# Output of a DFT surrogate for possibly hypothetical materials

With ML-r2SCAN with hybrid band edges, we obtain for an a-Zr0.9Er0.1O1.95/GaN stack (remark: a learned potential made the glass; this method failed a lab check; 4f levels left out) an electron barrier of 1.33 eV.
With ML-DFT-r2SCAN, we obtain for a dilute Bi solute in Co (Fm-3m) a heat of solution from its element of 2.52 eV.
Calculations on monoclinic Mo2O5Sr2 (C2/c) with ML-DFT-r2SCAN yield a hole mass of 3.08 m_e.
Calculations on the Al0.125Ga0.875Sb/In0.3125Al0.5Ga0.1875Sb interface on a (001) InAs substrate with ML-HSE06 + spin-orbit coupling (remark: this method failed a lab check) yield an electron barrier from the first layer into the second of 0.28 eV.
Calculations on NbH2 on top of AlP(001) with ML-DFT-r2SCAN yield an interface energy of 0.98 J/m².
Calculations on hexagonal AsAuO2 (P63/mmc) with ML-DFT-r2SCAN (remark: without LO-TO splitting) yield a highest zone-center phonon frequency of 761 cm-1.
With ML-r2SCAN with HSE06 band edges, we obtain for Er on the Cu site in LaCuO2 (lanthanum copper oxide) (Pnma, orthorhombic) (under the most favorable growth conditions for the defect) (remark: further charges may be stable) a formation energy with Fermi level in mid gap of 4.22 eV.
Calculations on 1L arsenene/CuZn(110) with ML-r2SCAN+rVV10 yield a unrelaxed work of separation of 0.86 J/m².
With ML-DFT-r2SCAN, we obtain for rhombohedral Bi3InZr2(10-11) (R-3) a surface energy of 0.64 J/m2.
Calculations on monoclinic Bi2Fe3O12Y3 (P21/m) (T/K = 300) with ML-r2SCAN+U yield an isotopically pure lattice thermal conductivity of 2.72 W/(m K).
With ML-r2SCAN+rVV10, we obtain for the FeB-structured TiSi(110)–Fe(110) interface (remark: this method failed a lab check) a work of separation of 3.62 J/m².
Calculations on a-ZrO2 with a crystalline NbZrN2 overlayer with ML-DFT-r2SCAN (remark: a learned potential made the glass) yield a unrelaxed work of separation of 2.41 J/m².
Calculations on orthorhombic Mn2N2O10ReW (P212121) with ML-r2SCAN+U yield a mean electron effective mass of 10.5 m_e.
With ML-DFT-HSE06, we obtain for monoclinic AsBi4ClO8Si2 (P21/m) an estimated band gap of 2.50 eV.
With ML-DFT-r2SCAN, we obtain for trigonal BiGeO6V(10-10) (P-31c) (from the bulk band edges) an ionization energy of 6.07 eV.
Calculations on S in Ni at 800 K with ML-DFT-r2SCAN yield a free energy of segregation to grain boundaries of -1.20 eV.
With ML-r2SCAN, quasi-harmonic to first order, we obtain for SrLa8Ir4 (I4/m) a mean linear thermal expansion at 300 K by r2SCAN of 10.2 10⁻⁶/K.
Calculations on Sc3NiAu2 (Cmmm) with ML-DFT-r2SCAN yield a bulk modulus of 115 GPa.
Calculations on rhombohedral Ag4NiO4Zn (R-3m) with ML-r2SCAN+U (remark: without LO-TO splitting) yield a highest zone-center phonon frequency of 535 cm-1.
Calculations on Y3MgHg4 (Im-3m) with ML-DFT-r2SCAN yield a phonon-limited resistivity at 300 K of 39.2 μΩ cm.
With ML-r2SCAN+rVV10 with HSE06 band edges, we obtain for Pm-3m BaZrO3(100) on Cmcm Sr2Ta2O7(010), fit 2 a valence offset (film less substrate) of 1.17 eV.
Calculations on an oxygen vacancy defect (VO) in triclinic Al8Cl8O7 (P-1) (defect formation energy minimized over growth conditions) with ML-r2SCAN+rVV10 with HSE06 band edges (remark: further charges may be stable) yield a formation energy with Fermi level in mid gap of 1.69 eV.
With ML-DFT-r2SCAN, we obtain for CrNiRuIn (F-43m) a plasma frequency of 2.73 eV.
With ML-r2SCAN+rVV10, we obtain for the In2O3(01−12) (corundum type)–Na(110) interface (remark: this method failed a lab check) a work of separation of 1.57 J/m².
Calculations on La2Hg3 (Fm-3m) with ML-DFT-r2SCAN yield a formation energy of -0.55 eV/atom.
With ML-DFT-r2SCAN, we obtain for monoclinic CoSc4Zn(010) (C2/c) an adsorption energy of H by r2SCAN of -1.09 eV.
With ML-DFT-r2SCAN, we obtain for the (130) surface of Pr2Pt2Cu (Cmce) a work function of 3.14 eV.
Calculations on a dilute Zr solute in bcc Pt with ML-DFT-r2SCAN yield a heat of solution from its element of -4.37 eV.
With ML-DD-RSH-CAM, we obtain for chlorine incorporated on the sulfur sublattice (ClS) in monoclinic Ni2S4Tl (P2/m) (remark: further charges may be stable) a transition level above valence band (+1/0) of 0.32 eV.
Calculations on HfSiO4(101) (I41/amd) deposited on BiSe2(100) (C2/m) with ML-r2SCAN+rVV10 with HSE06 band edges yield a valence offset (film less substrate) of -2.26 eV.
Calculations on silver incorporated on the aluminum sublattice (AgAl) in tetragonal Al2MgN4Zr (I-42m) with ML-r2SCAN with HSE06 band edges (remark: further charges may be stable) yield a transition level above valence band (0/-1) of 1.83 eV.
With ML-DFT-r2SCAN, we obtain for orthorhombic BN4SbZn2 (Cmc21) (T/K = 300) an isotopically pure lattice thermal conductivity of 23.5 W/(m K).